# Machine-learning estimates (not simulated directly)

Within ML-r2SCAN+rVV10, V8N(110) on a bcc W(100) substrate (remark: this method failed a lab check) is found to have a work of separation of 6.6 J/m^2.
Within ML-r2SCAN, the dilute limit of Rh doping in Pd is found to have a solution enthalpy referenced to the pure solute element of 0.2 eV.
Within ML-r2SCAN with HSE06 band edges, AlGaN2(10-10) contacted by CuTe (remark: this method failed a lab check) is found to have an electron injection barrier of 2.2 eV.
Fe50Zr24Co18Zn8 glass was studied in ML-r2SCAN (remark: a learned potential made the glass; the modulus is about 15% above a fully relaxed glass's), where its Young's modulus E equals 113 GPa.
Ta2Se3(10-1) on a cubic TaN(100) substrate, lattice match 2 was studied in ML-r2SCAN+rVV10 (remark: this method failed a lab check), where its work of separation equals 1.0 J/m^2.
Within ML-r2SCAN+rVV10, the TiS2/SnSe monolayer contact is found to have a work of separation without relaxation of 0.4 J/m^2.
orthorhombic InTlGe2Te in C2221 was studied in ML-r2SCAN+rVV10, where its bulk modulus K equals 40 GPa.
Within ML-r2SCAN+rVV10, Pmc21 ScAlN2(010) [wurtzite (10-10)] on Pn-3m Ag2O(110) (remark: this method failed a lab check) is found to have a work of separation of 2.6 J/m^2.